Values estimated by a neural network (not simulated directly):

Formula	Symmetry	System	Theory	Remark	Result
interface of Si₀.₅₆₂₅Ge₀.₄₃₇₅ with InP, (001) orientation, at the in-plane lattice constant of InAs	-	-	ML-HSE06+SOC	this method failed a lab check	conduction-band offset (InP minus Si₀.₅₆₂₅Ge₀.₄₃₇₅) 0.41 eV
Rh₂In₃	I4/mmm	(001)-oriented surface	ML-r²SCAN+rVV10	-	work function Φ 3.69 eV
ordered Ge₁.₅Si₀.₅Te₃	R3̄	H interstitial (Hᵢ), in the growth that favours it most	ML-r²SCAN+rVV10 with HSE06 band edges	further charges may be stable	energy of defect formation with the Fermi level at the gap centre 1.30 eV
KLiUSe₃	Cmcm	-	ML-r2SCAN meta-GGA	-	predicted E_gap 0.61 eV